Estimates for ideal, clean interfaces

Crystal & Method & Work of separation W_sep [J m-2] \\
\hline
Pnma GeS(100) on Cmc21 Ag5SbS4(110) & ML-r2SCAN+rVV10 & 0.34 \\
hexagonal Re(0001)/rhombohedral Sb(0001) & ML-r2SCAN+rVV10 & 1.87 \\